Compound	Space group	Functional	Remark	Result
Ag2 Br7 Rb3	I4/mmm, #139	ML-r2SCAN+rVV10	-	permittivity at 633 nm (ε1) 0.0
c-BN(110) with a La₂Sn₅ overlayer	-	ML-r2SCAN with HSE06 band edges	this method failed a lab check	hole barrier 3.60 eV
In4 Pt1 S2	Cmcm, #63	ML-DFT-r2SCAN	-	highest plasma frequency 3.98 eV
CaNi12B6	R-3m	ML-DFT-r2SCAN	-	interband ε2 (0.75 eV) 53